# Estimates from a network trained on simulations

ML-HSE06 with spin–orbit coupling run on In0.4375Ga0.5625As0.9375Sb0.0625/GaAs1−xSbx (x = 0.25) on a (001) Hg0.1875Mg0.8125Se substrate (remark: this method failed a lab check) finished: hole barrier from the first layer into the second = -0.2 eV
ML-HSE06 with spin–orbit coupling run on In0.3125Ga0.6875As0.6875Sb0.3125/ZnxCd1−xSe (x = 0.0625) on a (001) Cd0.6875Mg0.3125Se substrate (remark: this method failed a lab check) finished: hole barrier from the first layer into the second = 1.2 eV
ML-HSE06 with spin–orbit coupling run on GaAs/InxGa1−xP (x = 0.75) on a (110) InP substrate (remark: this method failed a lab check) finished: hole barrier from the first layer into the second = 0.5 eV
ML-HSE06 with spin–orbit coupling run on InxGa1−xAs (x = 0.375)/ZnSe1−xTex (x = 0.3125) on a (110) GaAs substrate (remark: this method failed a lab check) finished: hole barrier from the first layer into the second = 0.5 eV
ML-HSE06 with spin–orbit coupling run on AlxGa1−xN (x = 0.1875)/MgxZn1−xO (x = 0.1875) on a (0001) AlN substrate (remark: this method failed a lab check) finished: hole barrier from the first layer into the second = -0.1 eV
ML-HSE06 with spin–orbit coupling run on ZnTe/In0.25Al0.5625Ga0.1875P on a (001) In0.125Ga0.875As substrate (remark: this method failed a lab check) finished: hole barrier from the first layer into the second = 0.9 eV
ML-HSE06 with spin–orbit coupling run on Si0.625Ge0.34375Sn0.03125/Ge1−xSnx (x = 0.0625) on a (001) InP substrate (remark: this method failed a lab check) finished: hole barrier from the first layer into the second = -0.3 eV
ML-HSE06 with spin–orbit coupling run on InAs1−xSbx (x = 0.125)/AlSb on a (001) AlAs0.375Sb0.625 substrate (remark: this method failed a lab check) finished: hole barrier from the first layer into the second = -0.1 eV
ML-HSE06 with spin–orbit coupling run on InAs/AlxGa1−xAs (x = 0.1875) on a (001) GaAs0.8125P0.1875 substrate (remark: this method failed a lab check) finished: hole barrier from the first layer into the second = 0.5 eV
ML-HSE06 with spin–orbit coupling run on CdxMg1−xS (x = 0.0625)/ZnS1−xTex (x = 0.4375) on a (110) InAs substrate (remark: this method failed a lab check) finished: hole barrier from the first layer into the second = -1.6 eV
ML-HSE06 with spin–orbit coupling run on In0.4375Al0.4375Ga0.125As/In0.375Al0.3125Ga0.3125P on a (001) ZnTe substrate (remark: this method failed a lab check) finished: hole barrier from the first layer into the second = 0.1 eV
ML-HSE06 with spin–orbit coupling run on In0.25Al0.75As0.5625P0.4375/In0.0625Al0.9375As0.875Sb0.125 on a (001) InP substrate (remark: this method failed a lab check) finished: hole barrier from the first layer into the second = -0.2 eV
ML-HSE06 with spin–orbit coupling run on Zn0.375Cd0.625Se/AlAs on GaAs(001) (remark: this method failed a lab check) finished: hole barrier from the first layer into the second = -0.3 eV
ML-HSE06 with spin–orbit coupling run on AlxGa1−xN (x = 0.0625)/In0.125Al0.5625Ga0.3125N on a (0001) GaN substrate (remark: this method failed a lab check) finished: hole barrier from the first layer into the second = 0.2 eV
ML-HSE06 with spin–orbit coupling run on InxAl1−xAs (x = 0.5)/In0.5625Al0.4375As0.375P0.625 on a (001) InP substrate (remark: this method failed a lab check) finished: hole barrier from the first layer into the second = 0.1 eV
ML-HSE06 with spin–orbit coupling run on GaSb/Al0.1875Ga0.8125As0.5P0.5 on a (001) GaAs substrate (remark: this method failed a lab check) finished: hole barrier from the first layer into the second = 1.4 eV
ML-HSE06 with spin–orbit coupling run on ZnSe/Al0.25Ga0.75As0.1875P0.5625Sb0.25 on GaAs(110) (remark: this method failed a lab check) finished: hole barrier from the first layer into the second = -1.0 eV
ML-HSE06 with spin–orbit coupling run on Ge/GaP1−xSbx (x = 0.75) on a (001) In0.375Al0.625As substrate (remark: this method failed a lab check) finished: hole barrier from the first layer into the second = 0.1 eV
ML-HSE06 with spin–orbit coupling run on Si1−xGex (x = 0.34375)/Si1−xGex (x = 0.40625) on a (001) Si0.5Ge0.5 substrate (remark: this method failed a lab check) finished: hole barrier from the first layer into the second = 0.0 eV
ML-HSE06 with spin–orbit coupling run on In0.625Ga0.375As/GaSb on InP(001) (remark: this method failed a lab check) finished: hole barrier from the first layer into the second = -0.8 eV
ML-HSE06 with spin–orbit coupling run on In0.875Ga0.125P/In0.375Ga0.625As0.25P0.75 on GaAs(001) (remark: this method failed a lab check) finished: hole barrier from the first layer into the second = 0.0 eV
ML-HSE06 with spin–orbit coupling run on In0.25Al0.125Ga0.625As/AlxGa1−xAs (x = 0.625) on a (001) GaAs substrate (remark: this method failed a lab check) finished: hole barrier from the first layer into the second = 0.4 eV
ML-HSE06 with spin–orbit coupling run on GaAs1−xSbx (x = 0.125)/In0.0625Al0.4375Ga0.5As0.375P0.625 on a (001) In0.125Al0.875As substrate (remark: this method failed a lab check) finished: hole barrier from the first layer into the second = 0.5 eV
ML-HSE06 with spin–orbit coupling run on MgS/In0.1875Al0.8125P0.875Sb0.125 on a (001) GaAs0.875P0.125 substrate (remark: this method failed a lab check) finished: hole barrier from the first layer into the second = -2.2 eV
ML-HSE06 with spin–orbit coupling run on InAs/GaAs1−xSbx (x = 0.5) on a (110) InP substrate (remark: this method failed a lab check) finished: hole barrier from the first layer into the second = -0.2 eV
ML-HSE06 with spin–orbit coupling run on Ge/InP on GaAs(001) (remark: this method failed a lab check) finished: hole barrier from the first layer into the second = 0.8 eV
ML-HSE06 with spin–orbit coupling run on In0.3125Ga0.6875N/In0.0625Al0.9375N on AlN(0001) (remark: this method failed a lab check) finished: hole barrier from the first layer into the second = 1.1 eV
ML-HSE06 with spin–orbit coupling run on GaAs/AlAs1−xSbx (x = 0.625) on a (001) InP substrate (remark: this method failed a lab check) finished: hole barrier from the first layer into the second = 0.1 eV
ML-HSE06 with spin–orbit coupling run on ZnS0.125Se0.375Te0.5/MgS1−xTex (x = 0.375) on a (001) InAs0.25P0.75 substrate (remark: this method failed a lab check) finished: hole barrier from the first layer into the second = 0.6 eV
ML-HSE06 with spin–orbit coupling run on InP/CdxMg1−xS (x = 0.375) on a (001) ZnSe substrate (remark: this method failed a lab check) finished: hole barrier from the first layer into the second = 1.7 eV
ML-HSE06 with spin–orbit coupling run on Al0.3125Ga0.6875N/In0.3125Al0.1875Ga0.5N on AlN(0001) (remark: this method failed a lab check) finished: hole barrier from the first layer into the second = -0.6 eV
ML-HSE06 with spin–orbit coupling run on InxGa1−xAs (x = 0.6875)/InAs on a (110) InP substrate (remark: this method failed a lab check) finished: hole barrier from the first layer into the second = -0.1 eV